Within ML-B3LYP, Be4TeS3 in P-43m, #215 is found to have an electronic permittivity of 5.33.